Output of a DFT surrogate for known or invented materials (not simulated directly):

Compound, Space group, Method, Mean electron effective mass [m_e]
Co16SeS7O40, P21, ML-r2SCAN+U, 23.0
RbCdSbO4, P21/m, ML-DFT-r2SCAN, 0.39
Cs1 F7 Zn1 Zr1, #52, ML-DFT-r2SCAN, 6.4
F2 Li2 Ni1 O1, #139, ML-r2SCAN+rVV10, 3.6
C8H9F2N3O4, #4, ML-r2SCAN+rVV10, 9.2
Br1 C4 Cl1 N2 Se2, #62, ML-r2SCAN+rVV10, 2.60
C14H20NbCuN4O12, #2, ML-r2SCAN+rVV10, 16.4
Sr5Ta4O15, P2/c, ML-DFT-r2SCAN, 1.31
Tb2SiO5, Pnma, ML-DFT-r2SCAN, 0.70
Be3 Mg1 Te4, #186, ML-r2SCAN+rVV10, 0.46
ordered TiI0.5Cl1.5, #31, ML-r2SCAN+U+rVV10, 6.4
Br1 Ca4 P1 Se2, #10, ML-r2SCAN+rVV10, 0.43
Cl5 Fr3 O1 V1, #107, ML-r2SCAN+U, 15.5
Br2 Cs1 Fe1 Ni2 O3, #155, ML-DFT-r2SCAN, 15.6
Ga12H36AgSnI12N4, P-1, ML-r2SCAN+rVV10, 1.45
P2 Pb2 Se6, #148, ML-DFT-r2SCAN, 0.42
Na3 Np2 Te6 Y1, #12, ML-r2SCAN+rVV10, 0.44
HgZn2Te2Se, Cmc21, ML-r2SCAN+rVV10, 0.088
Au4H4CdN10, Pbcn, ML-r2SCAN+rVV10, 0.68
MgTa3O8, Cm, ML-DFT-HSE06, 1.76
I2 O1 Sr2, #72, ML-r2SCAN+rVV10, 0.47
F7 Li1 S1 Sc2 Tl2, #225, ML-DFT-r2SCAN, 0.85
orthorhombic Ca3AsN, -, ML-r2SCAN+rVV10, 0.44
Ac2 O5 Tc1, #87, ML-DFT-r2SCAN, 6.2
Bi4 In2 S9, #165, ML-r2SCAN+rVV10, 0.33
RbMnCaBr5, C2/c, ML-r2SCAN+U+rVV10, 0.52
K3 Na1 Si2 Zn2, #6, ML-DFT-r2SCAN, 0.71
Be1 Cl4 I1 Y1, #119, ML-r2SCAN+rVV10, 2.38
CaC12Br6N2O6F4, P-1, ML-r2SCAN+rVV10, 7.7
KPbIF2, Cmcm, ML-DFT-r2SCAN, 0.65
Ba6 La6 O18 Rh1 Y1, #148, ML-DFT-r2SCAN, 7.1
Bi2 Ga2 K2 O7, #164, ML-DFT-r2SCAN, 0.76